Pm-3m SrTiO$_3$ (110) with an I4/mmm Ca$_2$ZnN$_2$ (001) overlayer; ML-r2SCAN+rVV10 (remark: this method failed a lab check); ideal work of separation (W$_{sep}$): 0.77 J/m²
F-43m GaSb (110) with a Pa-3 PtP$_2$ (100) overlayer; ML-r2SCAN+rVV10 (remark: this method failed a lab check); ideal work of separation (W$_{sep}$): 1.30 J/m²
P42/mnm SnO2(100) on R-3m Sb2Te3(0001); ML-r2SCAN+rVV10 (remark: this method failed a lab check); ideal work of separation (W$_{sep}$): 0.30 J/m²
Im-3m Ta(110) on R32 Ni3Se2(10-11); ML-r2SCAN+rVV10 (remark: this method failed a lab check); ideal work of separation (W$_{sep}$): 3.25 J/m²
F-43m ErNiSb (110) with an I4$_1$md NbP (001) overlayer; ML-r2SCAN+rVV10 (remark: this method failed a lab check); ideal work of separation (W$_{sep}$): 3.14 J/m²
Fd-3m YNi2(111) on C2/m SrBi2O4(100); ML-r2SCAN+rVV10 (remark: this method failed a lab check); ideal work of separation (W$_{sep}$): 1.88 J/m²
P-6m2 GaSe(0001) on Pm-3m LaCd(100); ML-r2SCAN+rVV10 (remark: this method failed a lab check); ideal work of separation (W$_{sep}$): 2.04 J/m²
C2/m NbAs$_2$ (001) with an I-42m Cu$_2$ZnSiTe$_4$ (001) overlayer; ML-r2SCAN+rVV10 (remark: this method failed a lab check); ideal work of separation (W$_{sep}$): 1.70 J/m²
R-3c Ti2O3(01-12) on Pbcn MgNb2O6(010); ML-r2SCAN+rVV10 (remark: this method failed a lab check); ideal work of separation (W$_{sep}$): 2.46 J/m²
Pm-3m SrTiO$_3$ (100) with a F-43m CdS (111)A overlayer, lattice match 2; ML-r2SCAN+rVV10 (remark: this method failed a lab check); ideal work of separation (W$_{sep}$): 0.84 J/m²
I4/mmm Ca4Sb2O(001) on P41212 TeO2(100); ML-r2SCAN+rVV10 (remark: this method failed a lab check); ideal work of separation (W$_{sep}$): 1.07 J/m²
I-42d CdSnAs$_2$ (101) with a P4$_2$/mbc SeO$_2$ (100) overlayer; ML-r2SCAN+rVV10 (remark: this method failed a lab check); ideal work of separation (W$_{sep}$): 0.38 J/m²
Pm-3m RuAl(110) on R-3m KLaTe2(11-20); ML-r2SCAN+rVV10 (remark: this method failed a lab check); ideal work of separation (W$_{sep}$): 1.45 J/m²
R3c ZnSnO$_3$ (11-20) with a Fm-3m Al (100) overlayer; ML-r2SCAN+rVV10 (remark: this method failed a lab check); ideal work of separation (W$_{sep}$): 2.72 J/m²
I-42d ZnSnAs2(100) on Pm-3m TlCl(110); ML-r2SCAN+rVV10 (remark: this method failed a lab check); ideal work of separation (W$_{sep}$): 0.45 J/m²
P-3m1 Mg3Sb2(10-11) on I4/mcm CsN3(110); ML-r2SCAN+rVV10 (remark: this method failed a lab check); ideal work of separation (W$_{sep}$): 0.42 J/m²
Cmc2$_1$ ZrGeTe$_4$ (010) with a Pm-3m BaZrO$_3$ (110) overlayer; ML-r2SCAN+rVV10 (remark: this method failed a lab check); ideal work of separation (W$_{sep}$): 0.38 J/m²
P6$_3$mc MgTe (10-10) with a P6$_3$/mmc Nb$_2$GaC (0001) overlayer; ML-r2SCAN+rVV10 (remark: this method failed a lab check); ideal work of separation (W$_{sep}$): 1.85 J/m²
P6$_3$/mmc Cr$_2$AlC (0001) with a P6$_3$/mmc Sr (0001) overlayer; ML-r2SCAN+rVV10 (remark: this method failed a lab check); ideal work of separation (W$_{sep}$): 2.21 J/m²
P6$_3$/mmc C (0001) with a Cmce Ga (001) overlayer, lattice match 3; ML-r2SCAN+rVV10 (remark: this method failed a lab check); ideal work of separation (W$_{sep}$): 0.34 J/m²
Im-3m Nb (100) with an Amm2 La$_4$O$_4$Se$_3$ (100) overlayer; ML-r2SCAN+rVV10 (remark: this method failed a lab check); ideal work of separation (W$_{sep}$): 2.42 J/m²
Pm-3m NdHg(110) on Pm-3m TlBr(110); ML-r2SCAN+rVV10 (remark: this method failed a lab check); ideal work of separation (W$_{sep}$): 1.16 J/m²
P4/nmm LaOF(100) on Pnma SrZrO3(010); ML-r2SCAN+rVV10 (remark: this method failed a lab check); ideal work of separation (W$_{sep}$): 1.88 J/m²
P-31m SrSb$_2$O$_6$ (10-12) with an I4/mcm Cr$_5$B$_3$ (112) overlayer; ML-r2SCAN+rVV10 (remark: this method failed a lab check); ideal work of separation (W$_{sep}$): 3.34 J/m²